The following values are all machine-learning estimates of the named functional's results, rather than calculations or measurements. Some random noise has been added.

The table lists the ML-HSE06 complex binding energy (sum of the two neutral formation energies minus that of the neutral pair) for an added Pt atom on top of the layer immediately neighbouring a single Na atom replacing W in monolayer WSe2 as 2.3 eV.
ML-HSE06 | the first-neighbour pair formed by the Cu interstitial and Cl at an interstitial site in fluorite CeO2 | neutral binding energy (referenced to the two isolated neutral defects, positive if pairing is favoured) | 2.47 eV
At the ML-HSE06 level, the defect-pair binding energy for an extra Ni atom between lattice sites directly beside an empty W lattice site in WSe2 (P63/mmc) (remark: all defects neutral) is about 2.8 eV.
Our ML-HSE06 estimate of the neutral-pair binding energy for the first-neighbour pair formed by the S-on-Se substitution and a single Se vacancy in bulk 2H-WSe2 is about 0.3 eV.
System: Ga at a site normally held by Te immediately neighbouring the Cd-on-Te substitution in monolayer MoTe2; functional: ML-HSE06; complex binding energy (sum of the two neutral formation energies minus that of the neutral pair): about 0.8 eV.
Applied to 4H-SiC with the Nb_i defect sitting right next to vanadium at a site normally held by Si, ML-HSE06 gives the binding energy (neutral pair relative to its separate neutral parts, positive if bound) as 1.9 eV.
If ML-HSE06 is used for the first-neighbour pair formed by Sr on the Zr sublattice and Pd at an interstitial site in HfZrO4 (Pc), the resulting defect binding energy (pair and separate parts all uncharged, positive means bound) is about 5.2 eV.
Question: For an interstitial Zn atom and an extra Mn atom between lattice sites in adjacent positions in the rock-salt MgO lattice, what is the binding energy (separated minus paired, all defects neutral) in ML-HSE06? Answer: 3.48 eV.
The ML-HSE06 pair dissociation energy (energy needed to split the neutral pair into isolated neutral defects) for substitutional Al on the Ga site immediately neighbouring a single Fe interstitial in GaN is 1.0 eV.
Question: For one Na atom in an interstitial position with an extra Al atom between lattice sites as its nearest neighbour in BN (P63/mmc) (remark: all defects neutral), what is the pair binding energy in ML-HSE06? Answer: 2.17 eV.
Evaluating the neutral complex binding energy for a complex of vanadium at an interstitial site and interstitial Zr at nearest-neighbour separation in bixbyite Y2O3 with ML-HSE06 gives 0.9 eV.
For reference, the ML-HSE06 defect-defect binding energy for one Au atom in an interstitial position adjacent to an extra Pt atom between lattice sites in zircon, ZrSiO4 (remark: all defects neutral) is 3.44 eV.
The ML-HSE06 data give the pair binding energy (energy of the isolated neutral defects minus that of the neutral pair) for one Cl atom in an interstitial position and Sn substituting for N side by side in orthorhombic Si2N2O as about 2.3 eV.
In this work, the binding energy (energy released when two neutral defects form a neutral pair) for substitutional P on the In site and the Ga vacancy on neighbouring sites in In0.5Ga0.5As, with In and Ga in alternate (001) planes (the real alloy is mostly random) at the ML-HSE06 level is about 1.50 eV.
For the pair dissociation energy (energy needed to split the neutral pair into isolated neutral defects) for a complex of an extra Au atom between lattice sites and Se occupying one O site at nearest-neighbour separation in tetragonal SrTiO3, the ML-HSE06 value is about 0.62 eV.
With the ML-HSE06 functional, the defect-defect binding energy for the nearest-neighbour pair of Mg substituting for Hf and the Pd_Hf substitutional defect in polar orthorhombic HfO2 (remark: all defects neutral) works out to about 0.9 eV.
